Crystal  Space group  Case  Method  Remark  Result
Cs4Na3Zn4AgO8  P21/m  -  ML-r2SCAN+rVV10  -  m_e* 0.47 m_e
BaGeSe2  #26  -  ML-r2SCAN+rVV10  without LO-TO splitting  highest-frequency Γ mode without LO–TO splitting 263 cm⁻¹
AlN(000-1) with a La5Si3 overlayer  -  -  ML-r2SCAN with HSE06 band edges  this method failed a lab check  electron injection barrier 2.76 eV
Ca3Ta2O8  #166  neutral oxygen monovacancy, O-rich  ML-r2SCAN  -  formation energy E_f 5.98 eV